Surrogate-model predictions

Q: What does estimated HSE06 give for Hf on Al's site next to Sn on Al's site in alpha-Al2O3 (space group R-3c)?
A: The binding energy (positive if they attract) (Hf_Al(+1) + Sn_Al(-1) → Hf_Al–Sn_Al(0)) is 1.55 eV.

Task: estimate the ML-predicted HSE06 result for a pair made of Se at the O position and an interstitial Co atom in monoclinic HfO2 (space group P2_1/c).
Answer: binding energy (positive if they attract) (Se_O(+6) + Co_i(+2) → Se_O–Co_i(+8)) -2.16 eV